At the ML-r2SCAN level, amorphous Ta69Al22B9 oxynitride with 95% N (remark: a learned potential made the glass) shows a low-frequency dielectric constant of 21.0.
At the ML-r2SCAN+rVV10 level, amorphous TeBiPbAlOx (Te:Bi:Pb:Al = 77:10:9:4) (remark: a learned potential made the glass) shows an E_form of -1.21 eV/atom.